# Estimates from a network trained on simulations for real and hypothetical materials (not calculations)

When CoGa2SnO6 (cobalt gallium tin oxide) (P1) is calculated with ML-r2SCAN+U, the formation energy per atom including spin-orbit coupling is -1.89 eV per atom. When the La-Mg-Pd compound La3MgPd12 (P4/mmm) is calculated with ML-r2SCAN, the formation energy per atom including spin-orbit coupling is -0.70 eV per atom.